Within ML-r2SCAN, amorphous La49Al29Y22 oxynitride with 27% N (remark: a learned potential made the glass) is found to have a dielectric constant κ (static) of 21.5.